Surrogate-model predictions

Crystal  Method  Remark  Interfacial work of separation [J m-2]
TaB(010)/Y₂Ge₂O₇(001) interface  ML-estimated r²SCAN+rVV10  this method failed a lab check: work of separation  2.7
Co₂MnSi(111)/La₂Si₂O₇(001) interface  ML-estimated r²SCAN+rVV10  this method failed a lab check: work of separation  1.43
FePd(001)/GaAs(110) interface  ML-estimated r²SCAN+rVV10  this method failed a lab check: work of separation  2.27
Os(0001)/LaRh₂(111) interface  ML-estimated r²SCAN+rVV10  -  3.55
YF₃(111)/AgMg(110) interface  ML-estimated r²SCAN+rVV10  this method failed a lab check: a work of adhesion's change between two substrates  0.73
NdZn(100)/bcc W(100) interface  ML-estimated r²SCAN+rVV10  -  3.98
BeO(112̄0)/Hf(0001) interface  ML-estimated r²SCAN+rVV10  this method failed a lab check: a work of adhesion's change between two substrates  1.22
PrH₂(110)/BaO₂(001) interface  ML-estimated r²SCAN+rVV10  this method failed a lab check: work of separation  2.73
ε-TaN-type TaN(101̄1)/Ce(001) interface  ML-estimated r²SCAN+rVV10  this method has passed no lab check, and failed one on pairs that react  3.29
Ni₂In₃(011̄1)/MoGe₂(001) interface  ML-estimated r²SCAN+rVV10  -  2.59
Hf₅Al₃N(0001)/CoPt(001) interface  ML-estimated r²SCAN+rVV10  -  4.64
ErMg(110)/AgInS₂(101) interface  ML-estimated r²SCAN+rVV10  this method failed a lab check: work of separation  2.39
ThTe(100)/cubic ZnS(110) interface  ML-estimated r²SCAN+rVV10  this method failed a lab check: work of separation  2.18
Cmcm CrB(111) on Pm-3m BaSnO3(100)  ML-estimated r²SCAN+rVV10  this method failed a lab check: work of separation  1.69
Pna21 MgGeN2(100) on Pnma Sr2Si(100)  ML-estimated r²SCAN+rVV10  -  1.58
YB₂(101̄1)/SrCaGe(001) interface  ML-estimated r²SCAN+rVV10  this method failed a lab check: work of separation  1.21